Compound  Functional  Remark  Result
β-In0.25Ga1.75O3/β-Al1.25Ga0.75O3 on β-Al1.25Ga0.75O3(010)  an ML model of a dielectric-dependent hybrid + SOC  this method failed a lab check  valence band offset Ev(β-In0.25Ga1.75O3) − Ev(β-Al1.25Ga0.75O3) 0.10 eV
La0.5Y0.5ScO3/AgTaO3 on KSbO3(001)  an ML model of a dielectric-dependent hybrid + SOC  this method failed a lab check  valence band offset Ev(La0.5Y0.5ScO3) − Ev(AgTaO3) -0.62 eV
interface of β-(Al0.25Ga0.75)2O3 with β-Al0.5In0.25Ga1.25O3 on a (001) β-Al0.75Ga1.25O3 substrate  an ML model of a dielectric-dependent hybrid + SOC  this method failed a lab check  valence band offset Ev(β-Al0.5Ga1.5O3) − Ev(β-Al0.5In0.25Ga1.25O3) -0.09 eV
interface of β-(In0.25Ga0.75)2O3 with β-Al0.5In0.25Ga1.25O3 on a (010) β-Al0.25Ga1.75O3 substrate  an ML model of a dielectric-dependent hybrid + SOC  this method failed a lab check  valence band offset Ev(β-In0.5Ga1.5O3) − Ev(β-Al0.5In0.25Ga1.25O3) -0.04 eV
interface of PbTiO3 with K0.5Na0.5TaO3 on a (001) BaTiO3 substrate  an ML model of a dielectric-dependent hybrid + SOC  this method failed a lab check  valence band offset Ev(PbTiO3) − Ev(K0.5Na0.5TaO3) 1.19 eV
interface of PbHfO3 with BaSnO3 on a (001) BaTiO3 substrate  an ML model of a dielectric-dependent hybrid + SOC  this method failed a lab check  valence band offset Ev(PbHfO3) − Ev(BaSnO3) 1.38 eV
interface of BaSn0.25Ti0.75O3 with LaGa0.5Sc0.5O3 on a (001) K0.5Na0.5TaO3 substrate  an ML model of a dielectric-dependent hybrid + SOC  this method failed a lab check  valence band offset Ev(BaSn0.25Ti0.75O3) − Ev(LaGa0.5Sc0.5O3) -0.03 eV
interface of AgTaO3 with PbTiO3 on a (001) Sr0.5Pb0.5SnO3 substrate  an ML model of a dielectric-dependent hybrid + SOC  this method failed a lab check  valence band offset Ev(AgTaO3) − Ev(PbTiO3) -0.51 eV
La0.5Y0.5Al0.75Sc0.25O3/AgNbO3 on PbTiO3(001)  an ML model of a dielectric-dependent hybrid + SOC  this method failed a lab check  valence band offset Ev(La0.5Y0.5Al0.75Sc0.25O3) − Ev(AgNbO3) -0.97 eV
interface of SrSnO3 with SrTiO3 on a (001) BaHf0.5Sn0.5O3 substrate  an ML model of a dielectric-dependent hybrid + SOC  this method failed a lab check  valence band offset Ev(SrSnO3) − Ev(SrTiO3) -0.97 eV
interface of β-Al0.75In0.5Ga0.75O3 with β-AlIn0.25Ga0.75O3 on a (010) β-Al0.5In0.25Ga1.25O3 substrate  an ML model of a dielectric-dependent hybrid + SOC  this method failed a lab check  valence band offset Ev(β-Al0.75In0.5Ga0.75O3) − Ev(β-AlIn0.25Ga0.75O3) 0.12 eV
interface of Y0.5Bi0.5Sc0.75Lu0.25O3 with SrHf0.5Sn0.5O3 on a (001) GdScO3 substrate  an ML model of a dielectric-dependent hybrid + SOC  this method failed a lab check  valence band offset Ev(Y0.5Bi0.5Sc0.75Lu0.25O3) − Ev(SrHf0.5Sn0.5O3) 1.67 eV
interface of PbZr0.25Hf0.75O3 with LaYO3 on a (001) BaSnO3 substrate  an ML model of a dielectric-dependent hybrid + SOC  this method failed a lab check  valence band offset Ev(PbZr0.25Hf0.75O3) − Ev(LaYO3) 0.70 eV
interface of KNbO3 with K0.5Ag0.5NbO3 on a (001) PbZr0.25Ti0.75O3 substrate  an ML model of a dielectric-dependent hybrid + SOC  this method failed a lab check  valence band offset Ev(KNbO3) − Ev(K0.5Ag0.5NbO3) -0.31 eV
PbZr0.25Ti0.75O3/LaAl0.25Sc0.75O3 on CaZr0.5Ge0.5O3(001)  an ML model of a dielectric-dependent hybrid + SOC  this method failed a lab check  valence band offset Ev(PbZr0.25Ti0.75O3) − Ev(LaAl0.25Sc0.75O3) 1.04 eV
interface of PbZr0.25Ti0.75O3 with KNbO3 on a (001) BaSnO3 substrate  an ML model of a dielectric-dependent hybrid + SOC  this method failed a lab check  valence band offset Ev(PbZr0.25Ti0.75O3) − Ev(KNbO3) 0.55 eV
interface of β-Al0.5In0.5GaO3 with β-(Al0.125Ga0.875)2O3 on a (010) β-Al0.25In0.5Ga1.25O3 substrate  an ML model of a dielectric-dependent hybrid + SOC  this method failed a lab check  valence band offset Ev(β-Al0.5In0.5GaO3) − Ev(β-Al0.25Ga1.75O3) 0.10 eV
interface of PbTi0.25Ge0.75O3 with PbTiO3 on a (001) BaTiO3 substrate  an ML model of a dielectric-dependent hybrid + SOC  this method failed a lab check  valence band offset Ev(PbTi0.25Ge0.75O3) − Ev(PbTiO3) -0.23 eV
interface of Ba0.5Ca0.5Hf0.25Ti0.75O3 with Ba0.5Pb0.5Hf0.5Ti0.5O3 on a (001) LaScO3 substrate  an ML model of a dielectric-dependent hybrid + SOC  this method failed a lab check  valence band offset Ev(Ba0.5Ca0.5Hf0.25Ti0.75O3) − Ev(Ba0.5Pb0.5Hf0.5Ti0.5O3) -0.56 eV
interface of β-Al0.5In0.25Ga1.25O3 with β-Al1.25In0.5Ga0.25O3 on a (010) β-Al1.25Ga0.75O3 substrate  an ML model of a dielectric-dependent hybrid + SOC  this method failed a lab check  valence band offset Ev(β-Al0.5In0.25Ga1.25O3) − Ev(β-Al1.25In0.5Ga0.25O3) 0.24 eV
interface of SrSnO3 with AgTaO3 on a (001) Sr0.5Pb0.5TiO3 substrate  an ML model of a dielectric-dependent hybrid + SOC  this method failed a lab check  valence band offset Ev(SrSnO3) − Ev(AgTaO3) -1.24 eV
interface of BiAl0.75Sc0.25O3 with LaAl0.5Lu0.5O3 on a (001) BaSnO3 substrate  an ML model of a dielectric-dependent hybrid + SOC  this method failed a lab check  valence band offset Ev(BiAl0.75Sc0.25O3) − Ev(LaAl0.5Lu0.5O3) 0.37 eV
interface of β-(Al0.375Ga0.625)2O3 with β-AlGaO3 on a (010) β-Al1.5Ga0.5O3 substrate  an ML model of a dielectric-dependent hybrid + SOC  this method failed a lab check  valence band offset Ev(β-Al0.75Ga1.25O3) − Ev(β-AlGaO3) 0.04 eV
interface of SrZrO3 with YLuO3 on a (001) YLuO3 substrate  an ML model of a dielectric-dependent hybrid + SOC  this method failed a lab check  valence band offset Ev(SrZrO3) − Ev(YLuO3) -1.00 eV